Rough figures, taken from calculations and perturbed at random

* monoclinic HfO<sub>2</sub>, Cu-S pair (Cu<sub>i</sub>–S<sub>O</sub>): approximate HSE06 (remark: a level of S_O–Cu_i may be missing) transition level above valence band (+2/+1) 2.29 eV
* alpha-Ge, P-As pair (P<sub>Ge</sub>–As<sub>Ge</sub>): approximate HSE06 binding energy (positive if they attract) (Fermi level at the valence band's top) -1.01 eV
* 4H-SiC [P6<sub>3</sub>mc], C-P pair (C<sub>i</sub>–P<sub>Si</sub>): approximate HSE06 binding energy (positive if they attract) (P_Si(+1) + C_i(0) → P_Si–C_i(+1)) 0.57 eV
* low quartz (SiO<sub>2</sub>), Sn-Ga pair (Sn<sub>Si</sub>–Ga<sub>Si</sub>): approximate HSE06 (remark: some electrons of Ga_Si–Sn_Si(-2) may be the host's own) binding energy (positive if they attract) (Fermi level at the conduction band's bottom) -0.96 eV
* molybdenite (MoS<sub>2</sub>) [P6<sub>3</sub>/mmc], vacancy-C pair (V<sub>S</sub>–C<sub>S</sub>): approximate HSE06 transition level above valence band (-1/-2) 1.44 eV
* wurtzite AlN [P6<sub>3</sub>mc], N-B pair (N<sub>i</sub>–B<sub>Al</sub>): approximate HSE06 transition level below conduction band (+1/0) 3.75 eV
* ZnGaInO<sub>4</sub> [P2/m], Si-Hf pair (Si<sub>Ga</sub>–Hf<sub>In</sub>), ordered alloy phase: approximate HSE06 binding energy (positive if they attract) (between neutral defects) -0.02 eV
* sinoite (Si<sub>2</sub>N<sub>2</sub>O), C-B pair (C<sub>N</sub>–B<sub>Si</sub>): approximate HSE06 (remark: B_Si–C_N can rearrange into a lower defect) binding energy (positive if they attract) (B_Si(-1) + C_N(0) → B_Si–C_N(-1)) 0.21 eV